Neural-network predictions for possibly hypothetical materials (not calculations).

According to ML-DFT-r2SCAN, trigonal Au3C6KN6Sn (#149) has an elastic modulus c13 of 17 GPa.

According to ML-DFT-r2SCAN, rhombohedral Au6BaF12 (#166) has an elastic modulus c11 of 77 GPa.

According to ML-DFT-r2SCAN, rhombohedral AuGaO2 (#166) has a vibrational free energy at 600 K of -72 meV per atom.

At the ML-optB86b-vdW level, RbMgBe3F9 (P-6c2) shows a D_calc of 2.76 g/cm³.

At the ML-r2SCAN+U shifted to the HSE06 gap level, orthorhombic CaCoCsF6 (#74) shows an ideal PCE at 0.5 μm absorber thickness (direct transitions only) of 0.1 %.

At the ML-r2SCAN shifted to the HSE06 gap level, Bi9InPb3S21 (R3) shows an optical anisotropy Δn in the long-wavelength limit of 0.046.

At the ML-r2SCAN+rVV10 level, a V_{Te}⁰ center in tetragonal Be2GeTe4 (#121) shows a change in total supercell magnetisation on introducing a vacancy of -0.003 μ_B.

At the ML-DFT-r2SCAN level, Hf2NbRu5B2 (P4/mbm) shows an absorption cross section per unit volume of a small sphere in water from 700 to 1350 nm of 2.18 μm²/μm³.

At the ML-DFT-r2SCAN level, orthorhombic Ga12OPtRu10 (#63) shows a lightness in the CIE L*a*b* color space of 71.7.

According to ML-DFT-r2SCAN, RbTcO4 (I41/a) has a highest longitudinal-optic mode frequency at the Brillouin zone centre of 962 cm^-1.

According to ML-DFT-r2SCAN, Ba4Mg3Si5 (P-6m2) has a spectral extent of optical hyperbolicity of 0.296 eV.

At the ML-r2SCAN+U level, orthorhombic Ba2CrO4 (#62) shows a dE_g/dP of -7 meV/GPa.

According to ML-DFT-PBEsol, orthorhombic Bi2Mg3Pt2 (#65) has a mean atomic volume of 21.3 A^3/atom.

At the ML-DFT-r2SCAN level, monoclinic C3CsHgN3S3 (#11) shows a ratio of bulk modulus to shear modulus of 2.25.

At the ML-DFT-r2SCAN level, monoclinic Bi2RhWZr2 (#6) shows a predicted Eg^dir (with SOC) of 0.59 eV.

At the ML-DFT-r2SCAN level, La2Ni6Ga (P-3m1) shows a lowest plasmon energy ħω_pl of 12.7 eV.